Machine-learning estimates for materials that may not exist (not calculations):

We ran ML-r2SCAN on the (310) surface of CoFeB (P4/mbm) and found that its vacuum work function is 4.7 eV.